Estimated by a model fitted to DFT

Formula  Functional  Work of separation per unit area [J m⁻²]
rhombohedral CsICl2(12-32)/tetragonal La2O2Te(101)  surrogate r2SCAN+rVV10  0.72
body-centered cubic Ta(100)/inverse perovskite Ti3AlN(110)  surrogate r2SCAN+rVV10  4.56